Machine-learning estimates for possibly hypothetical materials (not calculations):

Calculations on the Li₂CdGe (0001) surface (P3̄m1) with ML-r2SCAN yield a specific surface energy of 0.42 J m-2.